Task: estimate the ML-HSE06 + spin-orbit coupling result for the interface of In0.625Al0.375As0.25P0.75 with GaAs, (110) orientation, at the in-plane lattice constant of InP (remark: this method failed a lab check).
Answer: electron barrier from the first layer into the second -0.54 eV

Task: estimate the ML-HSE06 + spin-orbit coupling result for AlAs0.6875P0.3125/In0.125Ga0.875As0.4375Sb0.5625 on In0.125Al0.875As(110) (remark: this method failed a lab check).
Answer: electron barrier from the first layer into the second -0.02 eV

Task: estimate the ML-HSE06 + spin-orbit coupling result for the interface of InxGa1−xN (x = 0.125) with CdxZn1−xO (x = 0.125), (0001) orientation, at the in-plane lattice constant of Cd0.1875Zn0.8125O (remark: this method failed a lab check).
Answer: electron barrier from the first layer into the second -0.29 eV

Task: estimate the ML-HSE06 + spin-orbit coupling result for In0.5625Ga0.4375As/Hg0.25Zn0.25Mg0.5Se on InP(001) (remark: this method failed a lab check).
Answer: electron barrier from the first layer into the second 0.35 eV